Crystal & Method & Remark & Hole barrier [eV] \\
\hline
Pnma IrGe(001) on Pm-3m Ca3PN(100) & ML-r²SCAN+rVV10 with HSE06 band edges & this method failed a lab check & 0.4 \\
tetragonal CoGa₃(111)/cubic ZnS(110) interface & ML-r²SCAN+rVV10 with HSE06 band edges & this method failed a lab check & 1.9 \\
bcc Na(100)/γ-Bi₂MoO₆(120) interface & ML-r²SCAN+rVV10 with HSE06 band edges & this method failed a lab check & 3.0 \\
orthorhombic IrSi(101)/tetragonal AlGaAs₂(100) [zincblende (110)] interface, fit 2 & ML-r²SCAN+rVV10 with HSE06 band edges & this method failed a lab check & 0.8 \\
tetragonal TaO₂(100)/monoclinic As₂Te₃(100) interface & ML-r²SCAN+rVV10 with HSE06 band edges & this method failed a lab check & 0.5 \\
bcc Cr(111)/trigonal CaZn₂P₂(0001) interface & ML-r²SCAN+rVV10 with HSE06 band edges & this method failed a lab check & 0.9 \\
orthorhombic Ni₃B(001)/orthorhombic Sb₂Se₃(100) interface & ML-r²SCAN+rVV10 with HSE06 band edges & this method failed a lab check & 0.7 \\
hexagonal Nb₃Te₄(101̄0)/tetragonal CuAlSe₂(101) interface & ML-r²SCAN+rVV10 with HSE06 band edges & this method failed a lab check & 1.3 \\
P63/mmc TaS2(0001) on Pnma ScAlO3(110) & ML-r²SCAN+rVV10 with HSE06 band edges & this method failed a lab check & 1.9 \\
fcc Ni(100)/half-Heusler VFeSb(110) interface & ML-r²SCAN+rVV10 with HSE06 band edges & this method failed a lab check & 0.7 \\
orthorhombic PtSi(011)/cubic GaN(110) interface & ML-r²SCAN+rVV10 with HSE06 band edges & this method failed a lab check & 2.1 \\
fcc Al(110)/X₁-La₂SiO₅(010) interface & ML-r²SCAN+rVV10 with HSE06 band edges & this method failed a lab check & 4.3 \\
rhombohedral Ti₂O₃(112̄0)/tetragonal InGaAs₂(100) [zincblende (110)] interface & ML-r²SCAN+rVV10 with HSE06 band edges & this method failed a lab check & 0.6 \\
hexagonal La(0001)/rhombohedral InSe(0001) interface & ML-r²SCAN+rVV10 with HSE06 band edges & this method failed a lab check & 0.5 \\
orthorhombic NiSi(001)/cubic SrS(100) interface & ML-r²SCAN+rVV10 with HSE06 band edges & this method failed a lab check & 2.5 \\
cubic TiN(100)/rhombohedral LaAlO₃(011̄2) interface & ML-r²SCAN+rVV10 with HSE06 band edges & this method failed a lab check & 3.6 \\
hexagonal NbN(101̄0)/trigonal Te(101̄0) interface & ML-r²SCAN+rVV10 with HSE06 band edges & this method failed a lab check & -0.2 \\
hexagonal Pd₂Si(101̄0)/trigonal BaMg₂As₂(0001) interface & ML-r²SCAN+rVV10 with HSE06 band edges & this method failed a lab check & 0.9 \\
cubic CoGa(110)/tetragonal BaTiO₃(110) interface & ML-r²SCAN+rVV10 with HSE06 band edges & this method failed a lab check & 3.2 \\
δ-Ni₂Si(100)/orthorhombic MoO₃(100) interface & ML-r²SCAN+rVV10 with HSE06 band edges & this method failed a lab check & 3.0 \\
orthorhombic Y₃Ge₄(001)/tetragonal XeIF₇(112) interface, fit 4 & ML-r²SCAN+rVV10 with HSE06 band edges & this method failed a lab check & 3.4 \\
cubic TiN(100)/TaNiBi(110) (F4̄3m) interface & ML-r²SCAN+rVV10 with HSE06 band edges & this method failed a lab check & 0.3 \\
hexagonal Sc₅Si₃(0001)/trigonal CaMg₂N₂(0001) interface & ML-r²SCAN+rVV10 with HSE06 band edges & this method failed a lab check & 1.8 \\
Im-3m Fe(110) on F-43m VFeSb(110) & ML-r²SCAN+rVV10 with HSE06 band edges & this method failed a lab check & 0.8 \\
orthorhombic NiSi(001)/trigonal CuScS₂(112̄0) interface & ML-r²SCAN+rVV10 with HSE06 band edges & this method failed a lab check & 1.1 \\
orthorhombic Pt₃Ge₂(001)/orthorhombic PdSe₂(001) interface & ML-r²SCAN+rVV10 with HSE06 band edges & this method failed a lab check & 0.3 \\
tetragonal Ba₂Nb₅O₉(001)/ferroelectric orthorhombic HfO₂(110) interface & ML-r²SCAN+rVV10 with HSE06 band edges & this method failed a lab check & 3.9 \\
Fm-3m Pt(110) on Cm AlGa3N4(010) [wurtzite (11-20)] & ML-r²SCAN+rVV10 with HSE06 band edges & this method failed a lab check & 1.8 \\
rhombohedral SrSn₂As₂(0001)/monoclinic LuNbO₄(110) interface & ML-r²SCAN+rVV10 with HSE06 band edges & this method failed a lab check & 3.1 \\
orthorhombic Ag₃Sn(001)/orthorhombic InBr(010) interface & ML-r²SCAN+rVV10 with HSE06 band edges & this method failed a lab check & 0.6 \\
Td-WTe₂(001)/cubic CaO(100) interface & ML-r²SCAN+rVV10 with HSE06 band edges & this method failed a lab check & 1.1 \\
cubic AuZn(100)/trigonal CaMg₂Sb₂(0001) interface & ML-r²SCAN+rVV10 with HSE06 band edges & this method failed a lab check & 0.5 \\